compound; space group; method; Drude plasma energy ħΩ_p [eV]
Au1 Ca1 La1 Zn1; F-43m; ML-r²SCAN; 4.3
Au4 Ba2 Ga3 Ge1; P-4m2; ML-r²SCAN; 4.1
Hf1 Mn2 Os1; Imm2; ML-r²SCAN; 2.5
Au2 Ba4 O4 Si1; Cm; ML-r²SCAN; 1.4
C2 Cr1 Fe1 Y1; I-4m2; ML-r²SCAN; 3.5
C2 In1 Te2 Ti2; R-3m; ML-r2SCAN+rVV10; 3.4
Cu4 Ga8 In8 Ir3; P2_1/m; ML-r²SCAN; 3.9
Al7VCr7C3; P4/mmm; ML-r²SCAN; 1.9
Sr2Pt2GaSn3; Cm; ML-r²SCAN; 4.1
In2Ga5Al; P-1; ML-r²SCAN; 8.1
In5 Rh2 Ti4; P2/m; ML-r²SCAN; 2.2
Ni6Pd8In; Fmmm; ML-r²SCAN; 4.9
Ag7 Br3 Cl6 F4 Rb2; Cc; ML-r²SCAN; 1.1
Al2 Ge3 Sr3; P4mm; ML-r²SCAN; 1.4
Sb1 Se2 Sn1 Te1; P2_1/m; ML-r2SCAN+rVV10; 2.3
Ga2 Ir1 Pd2; Cmmm; ML-r²SCAN; 5.5